Estimated by a model fitted to DFT

estimated HSE06 hybrid DFT run on HfO2 [P21/c], Ru migration by the interstitial mechanism, monoclinic, charge +1 finished: migration barrier = 3.15 eV